formula; space group; system; theory; remark; result
Sc4C3; I-43d; C vacancy, in the growth that favours it most; ML-r²SCAN with HSE06 band edges; further charges may be stable; ΔHf (EF = E_VBM + Eg/2) 1.42 eV
BiOBr; P4/nmm, tetragonal; V_O, growth conditions giving the lowest defect formation energy; ML-r²SCAN+rVV10 with HSE06 band edges; further charges may be stable; ΔHf (EF = E_VBM + Eg/2) 0.04 eV
ordered BaTe0.75S0.25; I222, orthorhombic; Ba_i, growth conditions giving the lowest defect formation energy; ML-r²SCAN+rVV10 with HSE06 band edges; further charges may be stable; ΔHf (EF = E_VBM + Eg/2) 0.88 eV
ordered GaSb0.125As0.875; F-43m, cubic; V_Sb, growth conditions giving the lowest defect formation energy; ML-r²SCAN with HSE06 band edges; further charges may be stable; ΔHf (EF = E_VBM + Eg/2) 2.20 eV
Y2W3O12; P21/c; Cl on O's site, in the growth that favours it most; ML-r²SCAN with HSE06 band edges; further charges may be stable; ΔHf (EF = E_VBM + Eg/2) 0.76 eV
GeS2; P21/c, monoclinic; Al_Ge; an ML model of the study of a defect (r²SCAN+rVV10, against HSE06's band edges, with one trapped carrier's self-interaction removed); further charges may be stable; ΔHf of the defect at EF = E_VBM + Eg/2 in its most favorable growth limit 0.35 eV
ZnGeP2; I-42d, tetragonal; Ge_i, growth conditions giving the lowest defect formation energy; ML-r²SCAN with HSE06 band edges; further charges may be stable; ΔHf (EF = E_VBM + Eg/2) 4.16 eV
ordered In0.75Al0.25As; P-43m, cubic; Zn_In; an ML model of the study of a defect (r²SCAN+rVV10, against HSE06's band edges); further charges may be stable; ΔHf of the defect at EF = E_VBM + Eg/2 in its most favorable growth limit 0.22 eV
Cu6GeMoS8; P63mc, hexagonal; Ge_Cu, growth conditions giving the lowest defect formation energy; ML-r²SCAN with HSE06 band edges; further charges may be stable; ΔHf (EF = E_VBM + Eg/2) 1.49 eV
Sn5W8O22; P63/m; F on O's site, in the growth that favours it most; ML-r²SCAN with HSE06 band edges; further charges may be stable; ΔHf (EF = E_VBM + Eg/2) -0.02 eV
MgV2O6; C2/m, monoclinic; Si_V; an ML model of the study of a defect (r²SCAN, against HSE06's band edges); further charges may be stable; ΔHf of the defect at EF = E_VBM + Eg/2 in its most favorable growth limit 2.17 eV
podlesnoite (BaCa2(CO3)2F2); -; S_F, growth conditions giving the lowest defect formation energy; ML-r²SCAN with HSE06 band edges; further charges may be stable; ΔHf (EF = E_VBM + Eg/2) 2.44 eV
BS; R-3m, rhombohedral; H_i, growth conditions giving the lowest defect formation energy; ML-r²SCAN+rVV10 with HSE06 band edges; further charges may be stable; ΔHf (EF = E_VBM + Eg/2) 2.91 eV
Ca3SnO; Pm-3m, cubic; Ga_O, growth conditions giving the lowest defect formation energy; ML-r²SCAN with HSE06 band edges; further charges may be stable; ΔHf (EF = E_VBM + Eg/2) 3.74 eV
BaCa2Si3O9; P-1, triclinic; Ir_Ca, growth conditions giving the lowest defect formation energy; ML-r²SCAN with HSE06 band edges; further charges may be stable; ΔHf (EF = E_VBM + Eg/2) 2.02 eV
ordered Hg0.25Zn0.75S; Pmn21, orthorhombic; Eu_Zn; an ML model of the study of a defect (r²SCAN, against HSE06's band edges, with one trapped carrier's self-interaction removed); further charges may be stable; ΔHf of the defect at EF = E_VBM + Eg/2 in its most favorable growth limit 1.38 eV